Surrogate-model predictions for possibly hypothetical materials.

With an ML model of a dielectric-dependent hybrid+SOC, we obtain for KNbO3/NaTaO3 on SrTiO3(001) (remark: this method failed a lab check) a conduction band offset of NaTaO3 with respect to KNbO3 of 1.2 eV.
Calculations on monolayer SnS on PtTe2 with ML-r²SCAN+rVV10 with HSE06 band edges (remark: this method failed a lab check) yield a Schottky barrier Φn of 1.2 eV.
Calculations on KTaO3/AgTaO3 on PbZr0.75Ti0.25O3(001) with an ML model of a dielectric-dependent hybrid+SOC (remark: this method failed a lab check) yield a conduction band offset of AgTaO3 with respect to KTaO3 of 0.1 eV.
Calculations on Ag2TeI4 (I4/m) with ML-r²SCAN+rVV10 yield a shear modulus of 7 GPa.
Calculations on melt-quenched amorphous Si0.45Ta0.26Sc0.14Sr0.15O1.91 with ML-DFT-r2SCAN (remark: a learned potential made the glass) yield a form. energy of -3.1 eV/atom.
With ML-DFT-r2SCAN, we obtain for amorphous Sb oxynitride with 17% N (remark: a learned potential made the glass) a predicted band gap including tail states of 2.2 eV.
With an ML model of the study of a defect (r²SCAN, against HSE06's band edges), we obtain for an Al_Sn center in ordered Sn0.25Ge0.75O2 (Immm) (remark: further charges may be stable) a defect formation energy E_f (EF at midgap, most favorable chemical potentials) of 0.2 eV.
Calculations on P vacancy in Ca2P2O7 (C2/m) (in the growth that favours it most) with ML-r²SCAN with HSE06 band edges (remark: further charges may be stable) yield a formation energy (EF = Eg/2) of 5.5 eV.
Calculations on the LaScO3/LaAl0.75Lu0.25O3 heterojunction, strained to Ca0.5Pb0.5HfO3 (001) with an ML model of a dielectric-dependent hybrid+SOC (remark: this method failed a lab check) yield a valence band offset of LaScO3 with respect to LaAl0.75Lu0.25O3 of -0.2 eV.
Calculations on a single S ↔ Sb site swap in Sb2S3 (Pnma) (charge: 0) with ML-r²SCAN+rVV10 yield an energy cost of swapping two nearby atoms of 2.3 eV.
With ML-r²SCAN, from the Fermi surface, we obtain for Ag3Ga (R3) an average unscreened plasma frequency of 4.5 eV.
With ML-DFT-r2SCAN, we obtain for V3GaO6 (P-1) a ΔEf of -2.5 eV/atom.
Calculations on Zr2Hf5O6 (P42/mnm) with ML-DFT-r2SCAN yield a direction-averaged coefficient of linear thermal expansion (CLTE) at 300 K of 6 ppm/°C.
With ML-DFT-PBEsol, we obtain for Al2Ag3La3 (Cm) an electrical resistivity at 300 K of 136 uOhm cm.
Calculations on La in Ag at 550 K with ML-DFT-r2SCAN yield a free energy of grain boundary segregation of -0.9 eV.
Calculations on IrPCl2 (P3m1) with ML-r²SCAN+rVV10 (remark: without LO-TO splitting) yield a highest phonon wavenumber at q = 0 (without LO–TO splitting) of 515 cm-1.
Calculations on Ca3Ta4Si3Bi6O28 (P4/mmm) with ML-DFT-r2SCAN yield a CBM effective mass of 0.6 m_0.
Calculations on a v_H^{0} center in N7H8O2Pt (C2) (H-rich limit) with ML-r²SCAN+rVV10 yield an E_f of 1.5 eV.
Calculations on In2Pt3Er (P-3m1) with ML-DFT-r2SCAN yield a bulk elastic modulus of 142 GPa.
Calculations on melt-quenched amorphous Si0.81B0.14Ti0.05O1.93 with ML-r²SCAN+rVV10 (remark: a learned potential made the glass) yield a Young's modulus of 56 GPa.
Calculations on CaBaLi2Sb2 (P21/c) with ML-r²SCANh yield a ΔEf of -1.1 eV/atom.
With ML-r²SCAN+rVV10, we obtain for amorphous 96SiO2·4TiO2 (remark: a learned potential made the glass) an energy of formation from the elements of -3.0 eV/atom.
Calculations on ordered Hf0.5Zr0.5Mn2 (F-43m) with ML-DFT-r2SCAN yield an electrical resistivity at 300 K of 48 uOhm cm.
With ML-r²SCAN with hybrid band edges, we obtain for the P0.8Mg0.2O2.2–InAs interface (remark: a learned potential made the glass; this method failed a lab check) an electron barrier height of 5.1 eV.
Calculations on La3Ga3Ni2AgPt4 (P4/nmm) with ML-DFT-r2SCAN yield a predicted E_gap of 0.0 eV.
With ML-r²SCAN with hybrid band edges, we obtain for the Al0.8Si0.2O0.97N0.42–Si interface (remark: a learned potential made the glass; this method failed a lab check) an electron barrier height of 1.4 eV.
Calculations on half-Heusler VFeSb(110) with a tetragonal XeIF7(112) overlayer with ML-r²SCAN+rVV10 (remark: this method failed a lab check) yield a separation work of 3.6 J m-2.
Calculations on AlN(0001) with a GdB6 overlayer with ML-r²SCAN with HSE06 band edges (remark: this method failed a lab check; 4f levels left out) yield a Schottky barrier Φn of 1.8 eV.
With ML-DFT-r2SCAN, we obtain for melt-quenched amorphous In0.57Bi0.23Zn0.2O1.4 (remark: a learned potential made the glass) a zero-frequency dielectric constant of 19.
With ML-DFT-HSE06, we obtain for the (101) surface of Sr3Al2O6 (I4/mmm) (from the bulk band edges) an E_vac − E_VBM of 5.1 eV.
Calculations on (C4H10O2N)Cl·H2O (P1) with ML-DFT-HSE06 yield a predicted E_gap of 6.9 eV.
With ML-DFT-r2SCAN, we obtain for Pd with Ta in solid solution (650 K) a free energy of grain boundary segregation of 0.0 eV.